Machine-learning estimates, not calculations

ML-predicted r2SCAN+rVV10 run on Pbcn Mo2C(010) on Fd-3m HfW2(111) finished: work of separation = 5.52 J/m²
ML-predicted r2SCAN+rVV10 run on C2/m Pt3Si(10-1) on Cmcm YGe3(010) finished: work of separation = 3.43 J/m²
ML-predicted r2SCAN+rVV10 run on Im-3m Na(100) on I4/mmm Sr2ZnN2(001) (remark: this method failed a lab check: work of separation) finished: work of separation = 0.52 J/m²
ML-predicted r2SCAN+rVV10 run on tetragonal GeO2(110) on a Ba2ZrS4(110) substrate finished: work of separation = 1.12 J/m²
ML-predicted r2SCAN+rVV10 run on TaN(11-20) [P-62m] on a Ni3P(110) substrate finished: work of separation = 2.22 J/m²
ML-predicted r2SCAN+rVV10 run on TaSb2(001) on a V(111) substrate finished: work of separation = 3.89 J/m²
ML-predicted r2SCAN+rVV10 run on Cr3C2(001) on an AgAuF4(110) substrate (remark: this method failed a lab check: work of separation) finished: work of separation = 3.11 J/m²
ML-predicted r2SCAN+rVV10 run on film of Rh(111) on SrO(110) (remark: this method failed a lab check: a work of adhesion's change between two substrates) finished: work of separation = 1.55 J/m²
ML-predicted r2SCAN+rVV10 run on Pd4S(100) on a NiWO4(120) substrate (remark: this method failed a lab check: work of separation) finished: work of separation = 1.31 J/m²
ML-predicted r2SCAN+rVV10 run on NbGa3(101) on a CuAu3(111) substrate finished: work of separation = 2.67 J/m²
ML-predicted r2SCAN+rVV10 run on CoGe2(111) on an YB2(11-20) substrate finished: work of separation = 2.66 J/m²
ML-predicted r2SCAN+rVV10 run on Pm-3m ScAl3(111) on Fd-3m ZnGa2O4(111) (remark: this method failed a lab check: work of separation) finished: work of separation = 2.82 J/m²
ML-predicted r2SCAN+rVV10 run on Co2FeAl(100) on a ZnSe(100) substrate (remark: this method failed a lab check: work of separation) finished: work of separation = 2.04 J/m²
ML-predicted r2SCAN+rVV10 run on Ag2O3(110) on a Bi2O3(10-1) substrate finished: work of separation = 1.25 J/m²
ML-predicted r2SCAN+rVV10 run on TaO2(110) on a ZrRh3(111) substrate finished: work of separation = 2.33 J/m²
ML-predicted r2SCAN+rVV10 run on TlBr(110) on an AlN(0001)B substrate finished: work of separation = 1.19 J/m²